Surrogate-model predictions

At the ML-r2SCAN+rVV10 level, Pbam Y4C5(010) on P63/mmc Tm(0001) shows a work of separation of 3 J m⁻².
At the ML-r2SCAN+rVV10 level, Co$_2$FeAl (111) [Fm$\bar{3}$m] on top of RbHoS$_2$ (11$\bar{2}$0) [R$\bar{3}$m] (remark: this method failed a lab check: work of separation) shows a work of separation of 1.5 J m⁻².
According to ML-r2SCAN+rVV10, In (101) bonded to scheelite-type PbWO$_4$ (101) (remark: this method failed a lab check: a work of adhesion's change between two substrates) has a work of separation of 0.4 J m⁻².
According to ML-r2SCAN+rVV10, Pbca HfO2(010) on Fm-3m ScN(100) has a work of separation of 1.1 J m⁻².
According to ML-r2SCAN+rVV10, Fm-3m HoTe(100) on P63/mmc Ti2GaC(0001) has a work of separation of 2.3 J m⁻².
According to ML-r2SCAN+rVV10, HfW$_2$ (111) [Fd$\bar{3}$m] on top of RuTe$_2$ (111) [Pa$\bar{3}$] (remark: this method failed a lab check: work of separation) has a work of separation of 3.8 J m⁻².
According to ML-r2SCAN+rVV10, ThOS (001) [P4/nmm] on top of TiO$_2$ (112) [I4$_1$/amd] has a work of separation of 1.2 J m⁻².
According to ML-r2SCAN+rVV10, Ti$_3$B$_4$ (001) [Immm] on top of Ho (0001) [P6$_3$/mmc] has a work of separation of 2.8 J m⁻².
According to ML-r2SCAN+rVV10, Ag (001) bonded to Pb-ended tetragonal perovskite-type PbTiO$_3$ (100) (remark: this method failed a lab check: a work of adhesion's change between two substrates) has a work of separation of 0.7 J m⁻².
According to ML-r2SCAN+rVV10, P6/mmm HfB2(10-11) on Fm-3m NbN(100) has a work of separation of 2.7 J m⁻².
At the ML-r2SCAN+rVV10 level, I4/mmm In(001) on P4/mmm TiAl(001) shows a work of separation of 3 J m⁻².
At the ML-r2SCAN+rVV10 level, Fddd TiSi2(001) on Cmcm CaAg(010) shows a work of separation of 1.6 J m⁻².